Surrogate-model predictions

[surrogate HSE06] ZB GaAs, nearest-neighbour pair of the Nb_Ga substitutional defect and Be on the Ga sublattice: energy gain upon Be_Ga(-1) + Nb_Ga(+2) → Be_Ga–Nb_Ga(+1) = 0.51 eV
[ML-estimated HSE06] quartz-type GeO2, P replacing an O atom next to Zr substituting for Ge (remark: shallow levels aren't counted): transition level for +5/+4 relative to the VBM = 0.45 eV
[estimated r2SCAN] wurtzite GaN, mobile interstitial Zr [+2]: activation energy for migration = 1.8 eV
[ML-HSE06] wurtzite ZnO, Ti on the Zn sublattice directly beside In substituting for Zn (remark: shallow levels aren't counted): +3/+2 level relative to the VBM = 1.86 eV
[ML-estimated HSE06] Si-I, interstitial Cu atom in the first coordination shell of the K interstitial: Fermi-level-dependent binding energy at the valence band's top = -0.2 eV
[ML-HSE06] monoclinic ZrO2, Ti atom occupying a Zr site beside Ta replacing a Zr atom: stabilization energy of the pair in Ta_Zr(0) + Ti_Zr(-2) → Ta_Zr–Ti_Zr(-2) = 0.06 eV
[ML-predicted HSE06] wurtzite AlN, substitutional sodium on the aluminum sublattice beside manganese replacing an aluminum atom: binding energy (positive if they attract) (Mn_Al(+2) + Na_Al(0) → Mn_Al–Na_Al(+2)) = 0.62 eV
[ML-predicted HSE06] hafnon, HfSiO4, C substituting for Hf as a nearest neighbour of a single Mo atom replacing Hf (remark: shallow levels aren't counted): transition level above valence band (-4/-5) = 6.69 eV
[ML-HSE06] 4H-SiC, Al on Si's site next to N on C's site: binding energy (positive if they attract) (Al_Si(-1) + N_C(+1) → Al_Si–N_C(0)) = 0.96 eV
[ML-predicted HSE06] wurtzite BeO in P63mc, 1NN complex of Cu at an interstitial site with W at a site normally held by Be: binding energy (positive if they attract) (W_Be(0) + Cu_i(+1) → W_Be–Cu_i(+1)) = 1.23 eV
[ML-estimated HSE06] diamond, first-neighbour pair formed by Pt substituting for C and a single Sb atom replacing C (remark: shallow levels aren't counted): +1/0 ionization level above the VBM = 1.68 eV
[ML-predicted HSE06] HfO2 in Pca21, Se at a site normally held by O immediately neighbouring Mg occupying one Hf site: neutral-state association energy = 3.14 eV